Estimates, from a fitted model

Columns: ML-estimated thermal conductivity [W/(m K)]; ML-estimated volume per atom [Å³]; ML-estimated formation enthalpy [eV/atom]; ML-estimated bulk modulus [GPa]
calcium lithium antimonide (CaLiSb) | 3.0 24.5 -1.03 38.6